Surrogate-model predictions

With ML-estimated r²SCAN+rVV10, we obtain for NiS(02-21) deposited on Ag<sub>2</sub>SiO<sub>3</sub>(001) (remark: this method failed a lab check: work of separation) an ideal work of separation (W<sub>sep</sub>) of 0.99 J/m².
Calculations on ScSe(100) deposited on TaO<sub>2</sub>(100) with ML-estimated r²SCAN+rVV10 yield an ideal work of separation (W<sub>sep</sub>) of 1.39 J/m².
With ML-estimated r²SCAN+rVV10, we obtain for Re(0001) deposited on δ-NbN(100) an ideal work of separation (W<sub>sep</sub>) of 3.35 J/m².
With ML-estimated r²SCAN+rVV10, we obtain for Nb<sub>3</sub>Si<sub>2</sub>(100) deposited on TbMg(110) an ideal work of separation (W<sub>sep</sub>) of 2.62 J/m².
Calculations on Co<sub>2</sub>FeAl(100) deposited on Sr<sub>3</sub>Ti<sub>2</sub>O<sub>7</sub>(001) with ML-estimated r²SCAN+rVV10 (remark: this method failed a lab check: work of separation) yield an ideal work of separation (W<sub>sep</sub>) of 0.86 J/m².
Calculations on RbCl(110) deposited on BiPO<sub>4</sub>(10-10) with ML-estimated r²SCAN+rVV10 yield an ideal work of separation (W<sub>sep</sub>) of 0.62 J/m².
With ML-estimated r²SCAN+rVV10, we obtain for HoHg(100) deposited on Na<sub>2</sub>Te(111) (remark: this method failed a lab check: work of separation) an ideal work of separation (W<sub>sep</sub>) of 0.79 J/m².
With ML-estimated r²SCAN+rVV10, we obtain for Ru<sub>5</sub>Si<sub>3</sub>(110) deposited on Ni<sub>3</sub>S<sub>2</sub>(01-12) an ideal work of separation (W<sub>sep</sub>) of 3.69 J/m².